1. TaI2Cl2 (space group Immm), interstitial H: ML-DD-RSH-CAM (remark: further charges may be stable) transition level above valence band (+1/0) 1.55 eV
2. InCuO2 (space group No. 194), N substituting for O: ML-HSE06 (remark: further charges may be stable) transition level above valence band (+1/0) 0.01 eV
3. wurtzite-derived WZn3N4, Ce substituting for Zn: ML-r2SCAN with HSE06 band edges (remark: further charges may be stable) transition level above valence band (+1/0) 3.24 eV
4. As4GeSe7 (space group No. 7), antisite As on the Ge sublattice: ML-HSE06 (remark: further charges may be stable) transition level above valence band (+1/0) 1.08 eV
5. Cu2Ta4O11 (space group P21/c), N on O's site: ML-r2SCAN with HSE06 band edges (remark: further charges may be stable) transition level above valence band (+1/0) 0.20 eV
6. MgBa2As2 (space group No. 36), Pr substituting for Ba: ML-r2SCAN+rVV10 with HSE06 band edges (remark: further charges may be stable; 4f levels left out) transition level above valence band (+1/0) 1.47 eV
7. NbLaNaKO5 (space group No. 129), U substituting for La: ML-HSE06 (remark: further charges may be stable) transition level above valence band (+1/0) 3.36 eV
8. CaCdC2O6 (space group No. 148), vacancy on the O sublattice: ML-r2SCAN with HSE06 band edges (remark: further charges may be stable) transition level above valence band (+1/0) 2.33 eV
9. Zr3HfO8 (space group No. 121), Nb substituting for Zr: ML-DD-RSH-CAM (remark: further charges may be stable) transition level above valence band (+1/0) 4.37 eV
10. SrLi4P2 (space group No. 166), La substituting for Sr: ML-r2SCAN with HSE06 band edges (remark: further charges may be stable) transition level above valence band (+1/0) 1.62 eV
11. zircon-type LaPO4, interstitial H: ML-r2SCAN with HSE06 band edges (remark: further charges may be stable) transition level above valence band (+1/0) 4.43 eV
12. Bi4Cu3La3 (space group No. 220), Bi self-interstitial: ML-r2SCAN+rVV10 with HSE06 band edges (remark: further charges may be stable) transition level above valence band (+1/0) 0.53 eV
13. Ge3TeSe2 (space group No. 156), Fe substituting for Ge: ML-HSE06 (remark: further charges may be stable) transition level above valence band (+1/0) 0.03 eV
14. W2Li2O7 (space group No. 2), interstitial H: ML-HSE06 (remark: further charges may be stable) transition level above valence band (+1/0) 3.68 eV
15. Al2MgGeP4 (space group No. 146), vacancy on the Mg sublattice: ML-r2SCAN with HSE06 band edges (remark: further charges may be stable) transition level above valence band (+1/0) 0.64 eV
16. BaTlBO3F2 (space group No. 176), antisite O on the F sublattice: ML-r2SCAN with HSE06 band edges (remark: further charges may be stable) transition level above valence band (+1/0) 1.28 eV
17. SrZr4(AsO4)6 (space group R-3), N on O's site: ML-r2SCAN with HSE06 band edges (remark: further charges may be stable) transition level above valence band (+1/0) 1.64 eV
18. Rh2Ga2La2Sr9O18 (space group No. 13), O self-interstitial: ML-r2SCAN with HSE06 band edges (remark: further charges may be stable) transition level above valence band (+1/0) 0.45 eV
19. TiBa2O4 (space group No. 11), Ta substituting for Ti: ML-r2SCAN+rVV10 with HSE06 band edges (remark: further charges may be stable) transition level above valence band (+1/0) 4.80 eV
20. MgAcIO6 (space group No. 149), interstitial H: ML-DD-RSH-CAM (remark: further charges may be stable) transition level above valence band (+1/0) 4.88 eV
21. C14H13N5O5 (space group No. 2), Cl substituting for O: ML-HSE06 (remark: further charges may be stable) transition level above valence band (+1/0) 0.91 eV
22. alpha-Mo3Bi2O12, Mn substituting for Mo: ML-r2SCAN with HSE06 band edges (remark: further charges may be stable) transition level above valence band (+1/0) 1.07 eV
23. TcKO4 (space group No. 88), Au substituting for O: ML-HSE06 (remark: further charges may be stable) transition level above valence band (+1/0) 2.91 eV
24. Mg2BrCl3 (space group No. 166), Al substituting for Mg: ML-HSE06 (remark: further charges may be stable) transition level above valence band (+1/0) 5.00 eV
25. ZnMg3O4 (space group No. 221), F substituting for O: ML-HSE06 (remark: further charges may be stable) transition level above valence band (+1/0) 4.15 eV
26. Zn10Lu2NaP9 (space group No. 7), P self-interstitial: ML-r2SCAN with HSE06 band edges (remark: further charges may be stable) transition level above valence band (+1/0) 0.44 eV
27. NbMgLaRaO6 (space group No. 7), Al substituting for La: ML-r2SCAN with HSE06 band edges (remark: further charges may be stable) transition level above valence band (+1/0) 1.02 eV
28. AgGaO2 (space group P63/mmc), interstitial O: ML-r2SCAN with HSE06 band edges (remark: further charges may be stable) transition level above valence band (+1/0) 0.84 eV
29. SnZnO3 (space group No. 148), Al substituting for Zn: ML-r2SCAN with HSE06 band edges (remark: further charges may be stable) transition level above valence band (+1/0) 3.35 eV
30. TaKSb2O6 (space group No. 164), Sb self-interstitial: ML-HSE06 (remark: further charges may be stable) transition level above valence band (+1/0) 2.61 eV
31. W4Al2S15 (space group No. 14), Pd substituting for S: ML-r2SCAN with HSE06 band edges (remark: further charges may be stable) transition level above valence band (+1/0) 0.44 eV
32. ZrTi3O8 (space group No. 166), interstitial H: ML-HSE06 (remark: further charges may be stable) transition level above valence band (+1/0) 3.57 eV